Estimates, from a fitted model

Table. ML-estimated volume per atom [Å³].
Mn3Na2CsAs4ClO14 = 14.9
BaBe2P2 = 18.3
holmium iron germanide (HoFe6Ge6) = 14.0
EuTbPH5O7 = 10.6
NaCa4CuO10C2 = 12.0
copper titanium oxide (CuTiO3) = 11.0
KP4O6I = 18.2
europium indium fluoride (Eu3In2F12) = 14.9
SbH3I6O = 30
CsGeO2 = 21
barium vanadium tin oxide (BaV2SnO8) = 15.6
MgAgP = 18.0
Nb2FeSi2 (C2/m) = 14.3
potassium silicide (KSi7) (R-3m) = 19.8
K6Ti3C5NO7 = 17.2
RuH4SeN2O4 = 10.8